At the ML-r2SCAN+rVV10 level, sodium triselenide [Cmc21] shows a formation enthalpy of -0.79 eV per atom.
According to ML-r2SCAN+rVV10, KPbAcBr6 [P-31c] has a formation enthalpy of -1.81 eV per atom.